We used a machine-learned model to estimate what the named method would give for every value below; these are not calculations or measurements. Some random noise has been added.

Surrogate r2SCAN predicts the interfacial work of separation for the TiN(001)/SiC(110) (zinc blende structure) stack with a sheet density of 4.7e14 F atoms per cm² between the layers (remark: not checked against measurements) to be 0.9 J/m².
We report the surrogate r2SCAN+rVV10 work of separation for the CuAu(101)-on-B-ended NbB2(0001) (aluminium diboride structure) interface carrying H at an areal density of 5.0 nm^-2 (remark: this method has passed no lab check, and failed one on pairs that react) as 1.6 J/m2.
The surrogate r2SCAN+rVV10 relaxed work of separation (cost per unit area of detaching the film, with the impurity on the more favourable face) for the In(101)/ZrSi2(001) (C49 structure) junction incorporating Cr impurities at 5.5e14 cm⁻² (remark: this method has passed no lab check, and failed one on pairs that react) is 1.75 J/m².
In the surrogate r2SCAN+rVV10 description of an overlayer of Au(111) on B-type pentoxide-type Nb2O5(111) with Cl at 13.9 atoms per nm² at the buried interface (remark: this method failed a lab check: a work of adhesion's change between two substrates), the relaxed work of separation (cost per unit area of detaching the film, with the impurity on the more favourable face) is 0.6 J/m2.
[surrogate r2SCAN+rVV10] The interfacial work of separation (both surfaces relaxed, impurity retained by the one that binds it more strongly) for a layer of Cr(110) on a substrate of rock salt-type NaF(001) with S at 6.4 atoms per nm² sandwiched between them (remark: this method failed a lab check: a work of adhesion's change between two substrates) is about 0.4 J/m2.
We consider an interface holding F impurities at 1.4e15 cm⁻² between Ir(111) and Nb2O5(110) (B-type pentoxide structure) (remark: this method failed a lab check: a work of adhesion's change between two substrates), for which the surrogate r2SCAN+rVV10 relaxed separation work (lower of the values for leaving the impurity on the film or on the substrate) is 0.9 J/m².
In this work, the impurity-modified work of separation for TiO2(110) (rutile structure) covered first with 2.6 atoms/nm² of Zr and then with Ru(0001) (remark: this method failed a lab check: a work of adhesion's change between two substrates) at the surrogate r2SCAN+rVV10 level is 2.2 J/m².
The surrogate r2SCAN+rVV10 data give the work of adhesion (energy per area to part the interface into relaxed surfaces, leaving the impurity where the energy is lower) for Ag(111) deposited over an amount of H equivalent to 0.21 ML on matlockite-type LaOBr(001) (remark: this method failed a lab check: a work of adhesion's change between two substrates) as 0.5 J/m2.
With exchange and correlation described by surrogate r2SCAN+rVV10, the work of separation for ZrC(110) (rock salt structure) coated with Mo(110), with C at 3.2 atoms per nm² at the boundary (remark: this method has passed no lab check, and failed one on pairs that react) is 3.75 J/m2.
Modelling an overlayer of NiAl(110) on NiSi(111) (MnP structure) with Zr at a coverage of 0.28 ML at the buried interface (remark: not checked against measurements) with surrogate r2SCAN, one finds that the relaxed work of separation (cost per unit area of detaching the film, with the impurity on the more favourable face) is 2.2 J/m2.
Based on surrogate r2SCAN+rVV10, the relaxed work of separation (impurity left on the energetically preferred surface) for the Re(0001)/HfO2(101) (tetragonal zirconia structure) junction incorporating 4.5e14 atoms/cm² of H (remark: this method failed a lab check: a work of adhesion's change between two substrates) is estimated at about 0.90 J/m².
This section concerns Sb(0001) bonded to orthorhombic perovskite-type LaGaO3(120) with an amount of S equivalent to 0.80 ML in between (remark: not checked against measurements), whose relaxed interfacial work of separation in surrogate r2SCAN is about 0.33 J/m2.
The surrogate r2SCAN number for the work of separation after relaxation of an interface holding Ti impurities at 4.6e14 cm⁻² between TiN(001) and V2C(110) (ζ-Fe2N structure) (remark: not checked against measurements) is 1.9 J/m².
